iron in iridium at 900 K by ML-DFT-r2SCAN => free energy of segregation to grain boundaries -0.15 eV
gold in platinum at 750 K by ML-DFT-r2SCAN => free energy of segregation to grain boundaries -0.15 eV
Sn in Co at 700 K by ML-DFT-r2SCAN => free energy of segregation to grain boundaries -0.64 eV
hafnium in gold at 500 K by ML-DFT-r2SCAN => free energy of segregation to grain boundaries -0.18 eV
K in Ti at 550 K by ML-DFT-r2SCAN => free energy of segregation to grain boundaries -0.53 eV
cadmium in platinum at 900 K by ML-DFT-r2SCAN => free energy of segregation to grain boundaries -0.18 eV
bromine in molybdenum at 900 K by ML-DFT-r2SCAN => free energy of segregation to grain boundaries -1.69 eV
rhodium in cobalt at 600 K by ML-DFT-r2SCAN => free energy of segregation to grain boundaries -0.23 eV
I in Ru at 550 K by ML-DFT-r2SCAN => free energy of segregation to grain boundaries -1.45 eV
As in Ir at 600 K by ML-DFT-r2SCAN => free energy of segregation to grain boundaries -1.13 eV
Mg in Al at 650 K by ML-DFT-r2SCAN => free energy of segregation to grain boundaries -0.32 eV
Mn in Co at 800 K by ML-DFT-r2SCAN => free energy of segregation to grain boundaries -0.25 eV
bromine in gold at 400 K by ML-DFT-r2SCAN => free energy of segregation to grain boundaries -0.63 eV
potassium in nickel at 600 K by ML-DFT-r2SCAN => free energy of segregation to grain boundaries -2.01 eV
strontium in ruthenium at 500 K by ML-DFT-r2SCAN => free energy of segregation to grain boundaries -1.68 eV
germanium in copper at 500 K by ML-DFT-r2SCAN => free energy of segregation to grain boundaries -0.39 eV